Approximate values: calculated results with some random noise added.

For the 3D migration barrier for diffusion of Y-site Zr via Y vacancies in bixbyite Y₂O₃ (Ia-3, charge state -2), the approximate DFT (r2SCAN) value is 3.35 eV.
If approximate hybrid DFT (HSE06) is used for interstitial Pt diffusion in hexagonal La₂O₃ (P-3m1, charge state 0), the resulting migration barrier within the (0 0 1) plane is about 1.0 eV.
The table lists the approximate DFT (r2SCAN) migration barrier E_m in the [0 0 1] direction for Pd migration by the interstitial mechanism in SiO2 (P3221, α-quartz, charge 0) as about 0.4 eV.
We consider diffusion of O-site S via O vacancies in α-quartz SiO₂ (P3₂21, charge state +2) (remark: r2SCAN's barrier changed by +0.54 eV from the smaller supercell to the larger, so it may not be converged in the cell's size; The r2SCAN search in 72 sites also met a path whose top is at only about 2.7 eV; The lowest form's or the saddle's largest moves, in the smaller cell and then in HSE06, add up to over 0.8 Å, so HSE06's value is less sure), for which the approximate DFT (r2SCAN) 3D migration barrier is about 3.87 eV.
For the 3D migration barrier for interstitial In diffusion in zinc-blende AlAs (F-43m, charge state +3), the approximate hybrid DFT (HSE06) value is 1.37 eV.
The table lists the approximate DFT (r2SCAN) migration barrier within the (0 0 1) plane for interstitial Ga diffusion in 4H-SiC (P6₃mc, charge state +1) as 1.56 eV.
When diffusion of Ni-site Au via Ni vacancies in fluorite-type NiSi₂ (Fm-3m) (remark: In r2SCAN the search met a form with two or more host atoms on other elements' sites, 3.1 eV under the path's top) is treated with approximate DFT (r2SCAN), the 3D migration barrier is 4.1 eV.
Here the 3D migration barrier for interstitial O diffusion in zinc-blende ZnS (F-43m, charge state -2) is given by approximate DFT (r2SCAN) as 1.9 eV.
Note that the approximate hybrid DFT (HSE06) migration barrier E_m in the [0 1 1] direction for interstitial Ga diffusion in diamond-cubic C (Fd-3m, charge state +1) is 3.4 eV.
Entry for interstitial In diffusion in ordered zinc-blende Si₀.₅Ge₀.₅ (F-43m, charge state +1) (remark: In r2SCAN the search met a form with two or more host atoms on other elements' sites, 1.3 eV under the path's top): approximate DFT (r2SCAN) 3D migration barrier = about 0.88 eV.
This section concerns diffusion of O-site F via O vacancies in tetragonal ZrO₂ (P4₂/nmc, charge state +1) (remark: At the highest saddle the closed shell isn't the lowest electronic state), whose migration barrier within the (0 0 1) plane in approximate hybrid DFT (HSE06) is about 2.2 eV.
For interstitial La diffusion in bulk 2H-WSe₂ (P6₃/mmc, charge state +3) (remark: r2SCAN's barrier changed by -0.38 eV from the smaller supercell to the larger, so it may not be converged in the cell's size), approximate DFT (r2SCAN) gives the migration barrier within the (0 0 1) plane as about 2.47 eV.
Our approximate hybrid DFT (HSE06) estimate of the 3D migration barrier for interstitial Cl diffusion in rhombohedral LaAlO₃ (R-3c, charge state +1) is about 1.6 eV.
Note that the approximate DFT (r2SCAN) 3D migration barrier for diffusion of P-site Se via P vacancies in zinc-blende GaP (F-43m, charge state +2) (remark: The guest and the vacancy have formal charges of one sign, so they may repel, and be kept together only by the definition; The lowest form's or the saddle's largest moves, in the smaller cell and then in HSE06, add up to over 0.8 Å, so HSE06's value is less sure) is about 2.74 eV.
Property: 3D migration barrier; system: diffusion of Ta-site Ru via Ta vacancies in rock-salt TaC (Fm-3m) (remark: The lowest form has the vacancy as far from the guest as the definition allows, so they may repel, and be kept together only by the definition); approximate DFT (r2SCAN) value: about 4.9 eV.
The migration barrier E_m in the [0 0 1] direction for interstitial Au diffusion in β-Si₃N₄ (P6₃/m, charge state -1), according to approximate DFT (r2SCAN), is 0.8 eV.
